Output of a DFT surrogate for real and hypothetical materials:

When TiTaP in Pnma, no. 62 is calculated with ML-DFT-r2SCAN, the bulk modulus K is 206 GPa.
When a (0 1 0)-oriented surface of InGa₃O₆ in Pbca, no. 61 (from the bulk band edges) is calculated with ML-DFT-r2SCAN, the valence band maximum below the vacuum level is 7.82 eV.
When AgAlTe2 in P-4m2 (at 300 K) is calculated with ML-r2SCAN+rVV10, the κ_L (isotopically pure) is 2.08 W m-1 K-1.
When a-Se₇₄Ge₁₃Ga₉Sb₄ is calculated with an ML model of a learned potential, the mass density is 4.28 g/cm^3.
When a (112̄0)-oriented surface of CaMgCdP₂ in P3m1, no. 156 is calculated with an ML model of the study of adsorption in HSE06+D4 (starting from r2SCAN+rVV10's structures), the ΔE_ads(CO) at the HSE06-D4 level is -0.56 eV.
We ran ML-HSE06 + SOC on MgSe/GaSb, (110) orientation, at the in-plane lattice constant of AlAs₀.₂₅Sb₀.₇₅ (remark: this method failed a lab check) and found that its conduction band offset (GaSb relative to MgSe) is -0.06 eV.
When a (112̄0)-oriented surface of CaAgSb in P6₃/mmc, no. 194 is calculated with ML-DFT-r2SCAN, the work function φ is 3.74 eV.
We ran ML-DFT-r2SCAN on a (101̄0)-oriented surface of PdCu₂B₃ in P3̄m1, no. 164 and found that its work function φ is 4.98 eV.
We ran ML-RPBE on the (10-1) surface of Cu3Se2Cl2 in P2/m and found that its E_ads(N) from RPBE is 2.17 eV.
When In₀.₉₃₇₅Ga₀.₀₆₂₅P/In₀.₂₅Ga₀.₇₅As₀.₇₅P₀.₂₅, (001) orientation, at the in-plane lattice constant of GaAs is calculated with ML-HSE06 + SOC (remark: this method failed a lab check), the conduction band offset (In₀.₂₅Ga₀.₇₅As₀.₇₅P₀.₂₅ relative to In₀.₉₃₇₅Ga₀.₀₆₂₅P) is 0.06 eV.
When K2SrCa6Ni4Ag3 in Pmma is calculated with ML-DFT-r2SCAN, the predicted electronic band gap is 0.00 eV.
When ZrPtSi in F-43m is calculated with ML-HSEsol, the static dielectric constant is 19.0.
We ran ML-DFT-r2SCAN on Y₄GaTe₃ in P2/c, no. 13 and found that its predicted electronic band gap is 0.00 eV.
We ran ML-r2SCAN+rVV10 with HSE06 band edges on Pnma NiSi(011) on P21/c Bi2O3(10-1) (remark: this method failed a lab check) and found that its n-type Schottky barrier height is 0.90 eV.
When a (0 2 1)-oriented surface of KTaF₆ in Cmm2, no. 35 (from the bulk band edges) is calculated with ML-DFT-HSE06, the valence band maximum below the vacuum level is 11.08 eV.
We ran ML-DFT-r2SCAN on a TiAl/SiGe(100) stack and found that its interfacial energy γ is 0.41 J m⁻².